orthorhombic Ca3SiO [Imma, orthorhombic], H interstitial by ML-DD-RSH-CAM (remark: further charges may be stable) → E(+/0) - E_VBM 0.51 eV
CuGaO2 [R-3m], interstitial H by ML-DD-RSH-CAM (remark: further charges may be stable) → E(+/0) - E_VBM 1.10 eV
orthorhombic Ca2CuCoN2 [Pmmm, orthorhombic], native Cu interstitial by ML-r²SCAN with HSE06 band edges (remark: further charges may be stable) → E(+/0) - E_VBM 1.06 eV
NaCuZrS3 [Cmcm], Nb on Zr's site by ML-r²SCAN with HSE06 band edges (remark: further charges may be stable) → E(+/0) - E_VBM 0.75 eV
orthorhombic Ge4Se9 [Pca2_1, orthorhombic], Br dopant on a Se site by ML-r²SCAN+rVV10 with HSE06 band edges (remark: further charges may be stable) → E(+/0) - E_VBM 1.22 eV
hexagonal Zr2N2Se [P6_3/mmc, hexagonal], Si dopant on a N site by ML-HSE06 (remark: further charges may be stable) → E(+/0) - E_VBM 0.98 eV
Hg2P2O7·2H2O [P-1], In on Hg's site by ML-r²SCAN with HSE06 band edges (remark: further charges may be stable) → E(+/0) - E_VBM 3.17 eV
triclinic Ga27As26N [P1, triclinic], N on the Ga site by ML-DD-RSH-CAM (remark: further charges may be stable) → E(+/0) - E_VBM 0.34 eV
triclinic TlHP2O6 [P-1, triclinic], F dopant on an O site by ML-HSE06 (remark: further charges may be stable) → E(+/0) - E_VBM 3.64 eV
CaB2C2 [I4/mcm], Tb on Ca's site by ML-r²SCAN with HSE06 band edges (remark: further charges may be stable; 4f levels left out) → E(+/0) - E_VBM 0.92 eV
NaSmSe2 [R-3m], Br on Se's site by ML-HSE06 (remark: further charges may be stable; 4f levels left out) → E(+/0) - E_VBM 2.52 eV
Ba2Sr3Be5S10 [P2/c], La on Sr's site by ML-r²SCAN with HSE06 band edges (remark: further charges may be stable) → E(+/0) - E_VBM 3.08 eV
chalcopyrite Ga0.5Al0.5N, N monovacancy by ML-DD-RSH-CAM (remark: further charges may be stable) → E(+/0) - E_VBM 4.11 eV
trigonal TiGeMoO6 [P-31c, trigonal], O monovacancy by ML-HSE06 (remark: further charges may be stable) → E(+/0) - E_VBM 1.55 eV
monoclinic Ba2CaAl2P4 [C2/m, monoclinic], Se dopant on a P site by ML-HSE06 (remark: further charges may be stable) → E(+/0) - E_VBM 1.02 eV
orthorhombic Ba2CdAs2 [Pnma, orthorhombic], Cd monovacancy by ML-HSE06 (remark: further charges may be stable) → E(+/0) - E_VBM 0.10 eV